Estimates, from a fitted model

compound | ML-estimated optical dielectric constant
Ca2MnTeO6: 3.77
Ba7Cu6Ge5S20: 5.6
Sr9W4O20: 4.07
Cs10Mn3Cl16: 2.64
PtAs3: 22.7
GeBi2PdSe3S3: 11.5
Sn2Y2Te4Se: 16.6
Cr2Cd3HgS7: 7.6
RbInTe2: 6.2
Er0.8Yb0.2WClO4: 3.54
Cs4OF2: 2.74
H2Se: 3.33
Co0.95Ni0.05As3: 24.6
Lu2Se3: 6.4
MgNi2SeS2: 10.6
PtBr2: 5.9
Mo6Cl2O11: 5.5
K4Cr4CO16: 3.13
SbBr5: 4.46
Fe0.75Cu0.25Cr2S4: 12.2
FeCl2O6: 3.19
Ba3Fe2Pt2O10: 5.0
Dy2CuO4: 5.8
Rb4Mn3BrCl9: 2.87
Na4SrTi6SnO17: 4.74
NiN4Cl2O6 (space group Pnma): 2.99
RbLuHgTe3: 7.3
K6Sn2S6O (space group P21/c): 3.44
Ba4GaSiAs5: 8.9
Cd0.9Zn0.1As2 (space group I4122): 11.4
Zn3Ge2Sb6As4: 19.7
P8O15: 2.57